Within ML-r2SCAN with HSE06 band edges, V$_\text{Si}$ in MgSiSbP (space group Cc, No. 9) (remark: further charges may be stable) is found to have a trap level E$_{t}$ − E$_{v}$ (0/+1) of 0.5 eV.
Within ML-r2SCAN with HSE06 band edges, As$_\text{O}$ in In$_{2}$O(PO$_{4}$) (space group P-1, No. 2) (remark: further charges may be stable) is found to have a trap level E$_{t}$ − E$_{v}$ (0/+1) of 1.8 eV.